# Surrogate-model predictions for real and hypothetical materials (not simulated directly)

Crystal & Symmetry & Theory & High-frequency dielectric constant ε_∞ \\
\hline
MgBeCd2Se4 & Pna21 & ML-HSE06 hybrid DFT & 5.43 \\